crystal  space group  functional  density of states at the Fermi level with spin-orbit coupling [per eV per atom]
Pu2Bi15Te28  R-3, #148  ML-r2SCAN+rVV10  0.286